Surrogate-model predictions for real and hypothetical materials (not simulated directly):

[ML-r2SCAN+rVV10] amorphous SbPTeS (atomic ratio Sb:P:Te:S = 52:12:32:4) (remark: a learned potential made the glass): Young's modulus = 25.8 GPa
[ML-r2SCAN] ω-hafnium, Al at infinite dilution: heat of solution from its element = -0.53 eV
[ML-HSE06 + SOC] Ga0.75In0.25N/Ga0.875Al0.125N interface (substrate: AlN(0001)) (remark: this method failed a lab check): electron barrier from the first layer into the second = 0.89 eV
[ML-PBEsol] TbTiTaN4 in P4/nmm: resistivity at 300 K = 55 μΩ cm
[ML-r2SCAN] trigonal BaSnSb2S6 in #163, (10-10) surface plane: surface energy = 0.22 J/m²
[an ML model of the study of adsorption in HSE06+D4 (starting from r2SCAN's structures)] TiMo4Al in C2/m, (20-1) surface: adsorption energy of N by HSE06+D4 = -2.34 eV
[ML-r2SCAN] Nb3Ge on Ge(001): interface energy = 0.75 J/m²
[ML-r2SCAN+rVV10] MgO (100) on top of LaYO3 (001) (remark: this method failed a lab check): work of separation = 0.96 J/m²
[ML-r2SCAN] Y3Zr on top of HfO2 (remark: a learned potential made the glass; this method failed a lab check): effective work function = 3.31 eV
[ML-r2SCAN+rVV10 with HSE06 band edges] I4/mcm Ta5Si3(211) on Cmce Bi2TeO6(010) (remark: this method failed a lab check): electron barrier = 0.28 eV
[ML-r2SCAN with HSE06 band edges] VH2 on Si(111), with segregated Ge (remark: this method failed a lab check): electron barrier = 0.36 eV
[ML-r2SCAN] CsK(SH)2 in Pm: electronic permittivity by r2SCAN = 2.80
[ML-r2SCAN] monoclinic Gd4CCl5 in #12, (112) surface plane: work function = 2.86 eV
[ML-r2SCAN+rVV10] orthorhombic PdSiS in #29: energy of formation = -0.58 eV per atom
[ML-r2SCAN] tetragonal Nb6Cu2Ge10C in #113: estimated band gap = 0.00 eV
[ML-r2SCAN] La2O2Se in P-3m1, O and Se on each other's sites, charge: 0: energy to exchange two nearby atoms = 3.28 eV